Predictions of a model fitted to DFT for materials that may not exist

[ML-r²SCAN+rVV10 with HSE06 band edges] Cs2Hg3Te5Zn in Ibam, Te vacancy (remark: further charges may be stable): ε(-/0) − E_v = 1.32 eV
[ML-r²SCAN+rVV10 with HSE06 band edges] As2Cd2Te in P222_1, Cd vacancy (remark: further charges may be stable): ε(-/0) − E_v = 0.15 eV
[ML-hybrid DFT (HSE06)] Al5Bi3O12 in Ia-3d, N at the O position (remark: further charges may be stable): ε(-/0) − E_v = 0.93 eV
[ML-r²SCAN+rVV10 with HSE06 band edges] LuS8V6 in P2/m, Si at the vanadium position (remark: further charges may be stable): ε(-/0) − E_v = 1.04 eV